Estimated by a model fitted to DFT

the interface between CuPd(110) and Pd2Si(10−11) was studied in ML-estimated r²SCAN+rVV10 (remark: this method has passed no lab check, and failed one on pairs that react), where its work of separation equals 3.1 J/m². Within ML-estimated r²SCAN+rVV10, cubic TiRu(111)/cubic InP(111)A (remark: this method failed a lab check: work of separation) is found to have a work of separation of 3.43 J/m². P42/mnm RuO2(101) on Pa-3 CoS2(100) was studied in ML-estimated r²SCAN+rVV10, where its work of separation equals 0.66 J/m². Within ML-estimated r²SCAN+rVV10, Pm-3n Nb3Te(100) on Pm-3n Nb3Pt(110) is found to have a work of separation of 4.53 J/m². face-centered cubic Al(100)/orthorhombic PdSi(111) was studied in ML-estimated r²SCAN+rVV10, where its work of separation equals 2.46 J/m². Within ML-estimated r²SCAN+rVV10, I41/amd Mo2N(101) on Pm-3m ZrIr3(100) is found to have a work of separation of 5.73 J/m². cubic CdS(110)/chalcopyrite MgGeAs2(001) was studied in ML-estimated r²SCAN+rVV10, where its work of separation equals 1.05 J/m². Within ML-estimated r²SCAN+rVV10, hexagonal Zr5Al3C(10-10)/B2 NdHg(100) is found to have a work of separation of 2.63 J/m². P63/mmc NiAs(10-10) on P63mc ZnO(11-20) was studied in ML-estimated r²SCAN+rVV10 (remark: this method failed a lab check: work of separation), where its work of separation equals 0.75 J/m². Within ML-estimated r²SCAN+rVV10, orthorhombic Ba2PdF6(100)/cubic BaO(100) is found to have a work of separation of 0.59 J/m². Within ML-estimated r²SCAN+rVV10, Immm V3B4(110) on Im-3m Nb(100) is found to have a work of separation of 4.62 J/m². hexagonal NiSb(10-10)/cubic BeSe(100) was studied in ML-estimated r²SCAN+rVV10 (remark: this method failed a lab check: work of separation), where its work of separation equals 0.66 J/m². tetragonal K2PdCl4(111)/rhombohedral RbYS2(10-11) was studied in ML-estimated r²SCAN+rVV10, where its work of separation equals 0.61 J/m². F-43m LiZnP(110) on P-4m2 AlGaAs2(100) [zincblende (110)] was studied in ML-estimated r²SCAN+rVV10, where its work of separation equals 1.73 J/m². cubic PtAl(111)/orthorhombic Ca3SiO(110) was studied in ML-estimated r²SCAN+rVV10 (remark: this method failed a lab check: work of separation), where its work of separation equals 2.29 J/m². Within ML-estimated r²SCAN+rVV10, rhombohedral KLaTe2(0001)/cubic AgBr(111) is found to have a work of separation of 0.35 J/m². rhombohedral Sr3P2O8(0001)/hexagonal SrIn2P2(0001) was studied in ML-estimated r²SCAN+rVV10, where its work of separation equals 0.33 J/m². Within ML-estimated r²SCAN+rVV10, hexagonal Hf5Si3(0001)/tetragonal W2B(001) is found to have a work of separation of 4.69 J/m². TiAl3-type NbGa3(001)/TaN(11-20) [P-6m2] was studied in ML-estimated r²SCAN+rVV10, where its work of separation equals 3.42 J/m². Within ML-estimated r²SCAN+rVV10, orthorhombic IrGe(001)/cubic CaSe(100) (remark: this method failed a lab check: work of separation) is found to have a work of separation of 0.77 J/m². R-3 Mo3Te4(10-11) on Pmmn Cu3Ge(001) was studied in ML-estimated r²SCAN+rVV10, where its work of separation equals 1.07 J/m². orthorhombic Pd2B(010)/B1 ThSe(100) was studied in ML-estimated r²SCAN+rVV10, where its work of separation equals 2.02 J/m². Within ML-estimated r²SCAN+rVV10, P63/mmc Hf2S(0001) on R32 Ni3S2(10-11) is found to have a work of separation of 3.77 J/m². Within ML-estimated r²SCAN+rVV10, B1 NdTe(100)/cubic BAs(110) (remark: this method failed a lab check: work of separation) is found to have a work of separation of 1.1 J/m².